# Properties predicted by machine learning for known or invented materials (not first-principles results)

ML-r2SCAN gives CsZnGa (P-6m2) a localized surface plasmon resonance quality factor −ε_1/ε_2 at 633 nm of 0.2. ML-r2SCAN gives Ni₆Zn₂C (Fm-3m) a localized surface plasmon resonance quality factor −ε_1/ε_2 at 633 nm of 0.5.